This document contains no calculations or measurements, only machine-learned estimates of what each named method would give. Some random noise has been added.

Q: What is the surrogate r2SCAN best-site segregation energy (interface minus semiconductor interior) for the Ta interstitial at the Rh/Si(111) interface (remark: an idealized interface)? A: -1.5 eV.
Within the surrogate r2SCAN approximation, the segregation energy per atom (most stable interface position minus a position inside the semiconductor) for the amorphous Dy2O3/SiGe(001) interface with an interstitial W atom (remark: an idealized interface; a learned potential made the glass) takes the value -2.75 eV.
Here the interface segregation energy for the Zr_i defect at the Si(001) face beneath a layer of PtIn2 (remark: an idealized interface) is given by surrogate r2SCAN as -2.4 eV.
For Sb on the Si sublattice at the interface between amorphous Al2Hf2O7 and Si(001) (remark: an idealized interface; a learned potential made the glass), the segregation energy at the surrogate r2SCAN level of theory is about -0.7 eV.
Method: surrogate r2SCAN; property: interface segregation energy (referenced to the dopant inside the semiconductor, negative if the best interface site attracts it); structure: the C_i defect at the Ge(001) face beneath a layer of Er3Si5 (AlB2 type with ordered vacancies) (remark: an idealized interface); value: -3.2 eV.
In the surrogate r2SCAN description of substitutional Bi on the Ge site where Ca5Ge3 meets Ge(001) (remark: an idealized interface), the energy of segregation (dopant at the optimal interface site minus dopant in the semiconductor) is about -1.4 eV.
The surrogate r2SCAN number for the energy of segregation (dopant at the optimal interface site minus dopant in the semiconductor) of Sb substituting for Si placed at the Hf5Sn3-on-SiGe(001) interface (remark: an idealized interface) is -1.2 eV.
For reference, the surrogate r2SCAN segregation energy (negative when the best interface site is more stable than a site inside the semiconductor) for the Mo3Ge (A15)/Ge(111) heterointerface hosting the Hf_i defect (remark: an idealized interface) is about -2.2 eV.
If surrogate r2SCAN is used for an interstitial Li atom sitting between the Zr2Si (relaxed from COD 2310931) film and the Si(111) surface (remark: an idealized interface), the resulting solute segregation energy (energy with the dopant at its preferred interface site less that with it in the semiconductor) is 0.0 eV.
Turning to the Cu_i defect placed at the CaSi-on-Si(110) interface (remark: an idealized interface), the surrogate r2SCAN dopant segregation energy (positive if the dopant prefers the semiconductor interior to every interface site) amounts to -0.93 eV.
With surrogate r2SCAN, the energy of segregation (dopant at the optimal interface site minus dopant in the semiconductor) for amorphous In0.8Nb0.2O1.7 on Si(001) with the Ga-on-Si substitution at the interface (remark: an idealized interface; a learned potential made the glass) is 0.0 eV.
Method: surrogate r2SCAN; property: interfacial segregation energy (energy at the preferred interface site, taking the semiconductor interior as zero); structure: the Al-on-Ge substitution at the junction of Li and Ge(001) (remark: an idealized interface); value: -0.4 eV.
Evaluating the segregation energy for Se on the Si sublattice where W meets Si(110) (remark: an idealized interface) with surrogate r2SCAN gives -1.88 eV.
Estimated interfacial segregation energy for the amorphous Al0.6Ti0.4O1.7/Si(001) interface with Ga at a site normally held by Si (remark: an idealized interface; a learned potential made the glass) (surrogate r2SCAN): 0.2 eV.
